Compound, Space group, System, Functional, Remark, Result
tetragonal LaOBr(001)/rhombohedral YOF(0001) heterostructure, -, -, ML-r2SCAN+rVV10 with HSE06 band edges, -, barrier height for holes going from LaOBr to YOF -0.4 eV
RbNa2Br3·2H2O, C2/c, -, ML-r²SCAN, -, high-frequency dielectric constant 2.5
amorphous Al84Si16 oxide, -, -, ML-r²SCAN, a learned potential made the glass, static k value 8
C15H15N3O2S, P-1, -, ML-r²SCAN, -, clamped-ion permittivity ε∞ computed with the r2SCAN functional 3.1
orthorhombic Li2AgPO4, "Pmn21, orthorhombic", -, "ML-r2SCAN, without spin-orbit coupling, over all directions", -, electron effective mass 0.5 m_0
Ba6Ti3Te2O18, R-3m, "Ti migration by the vacancy mechanism, charge: 2, path: the easiest", ML-HSE06 on a learned potential's paths, -, migration energy barrier 2.4 eV
a-Pr0.7Lu0.3O0.91N0.39/GaN stack, -, -, ML-r2SCAN with hybrid band edges, a learned potential made the glass; this method failed a lab check; 4f levels left out, ΔEc (barrier for electrons) 0.6 eV
Ca4C3, R-3m, -, ML-r²SCAN, -, ωp 2.3 eV
Y2Pt2Al, C2/c, -, ML-GGA-PBEsol, -, electrical resistivity at 300 K 61 micro-ohm cm
orthorhombic RbCrP2S6, "Fdd2, orthorhombic", -, ML-r2SCAN+rVV10, -, effective mass of a hole (m*h) 7 m_0
I4/mcm Mo5Si3(110) on P-3m1 Er2O2Se(0001), -, -, ML-r2SCAN+rVV10 with HSE06 band edges, this method failed a lab check; 4f levels left out, n-type SBH 1.3 eV
FePtSi, Pnma, -, ML-r²SCAN, -, shear modulus G 58 GPa
cubic Ti2WRu5Zr2, "F-43m, cubic", -, ML-r²SCAN, -, ωp 2.9 eV
orthorhombic PtF2·H2O, "Pnma, orthorhombic", -, ML-r2SCAN and r2SCAN+rVV10, -, static dielectric constant κ 5.8
rhombohedral K2Na2BeP2, "R-3m, rhombohedral", point defect Mn_Be, ML-DD-RSH-CAM, further charges may be stable, ε(0/+) − Ev 0.6 eV
Mg4V3NiSnP2O18, P-1, -, ML-r2SCAN+U, -, predicted Eg 1.1 eV